{"compound": "CeAs2N4", "space_group": "P1, no. 1", "system": "at a temperature of 300 K", "method": "ML-r²SCAN+rVV10", "median mean free path of heat-carrying phonons [nm]": 45}
{"compound": "SrCeN2", "space_group": "R-3m", "system": "at 300 K", "method": "ML-r²SCAN", "median mean free path of heat-carrying phonons [nm]": 16.9}